Approximate values from a learned model for known or invented materials

We ran ML-r2SCAN on tetragonal K2SrNb2O7 (potassium strontium niobium oxide) (I4/mmm, #139) and found that its clamped-ion permittivity ε_∞ computed with the r2SCAN functional is 4.21.
We ran ML-HSE06 on rhombohedral Y3Cd2Sb3O14 (R-3m, #166) and found that its predicted band gap is 3.76 eV.
We ran ML-r²SCAN+rVV10 on glassy 67.5TeO2–27.2La2O3–5.3Al2O3 (mol%) (remark: a learned potential made the glass) and found that its elastic modulus is 51.3 GPa.
When a film of rhodium (001) on tantalum pentoxide (111) (B-type pentoxide type) is calculated with ML-r²SCAN+rVV10 (remark: this method failed a lab check), the work of separation W_sep is 1.43 J/m2.
We ran ML-r2SCAN on Ni in Au at 900 K and found that its intergranular segregation free energy is -0.18 eV.
When trigonal Ba2Al4AsP3 (P3m1, #156) is calculated with ML-r²SCAN+rVV10, the modulus of elasticity in shear is 40.0 GPa.
We ran ML-HSE06 on Pb on Bi's site in BaBi2O6 (P-31m) (remark: further charges may be stable) and found that its ε(0/-) − E_v is 1.32 eV.
We ran ML-r²SCAN+rVV10 on monoclinic C20Na18Br2O6 (C2, #5) and found that its modulus of elasticity in shear is 22.4 GPa.
We ran ML-r2SCAN on monoclinic intermetallic Cu7Sn8 (111) (P2/m, #10) and found that its work function is 4.34 eV.
We ran ML-r²SCAN with HSE06 band edges on gallium nitride (10-10) with a Lu3Si5 overlayer (remark: this method failed a lab check) and found that its Schottky barrier height for electrons is 0.63 eV.
We ran ML-r2SCAN on monoclinic Sr3RhC4 (strontium rhodium carbide) (C2/m, #12) and found that its K_0 is 59 GPa.
We ran ML-r2SCAN on tetragonal intermetallic W4Ru5Zn (P4/mmm, #123) and found that its modulus of elasticity in shear is 124 GPa.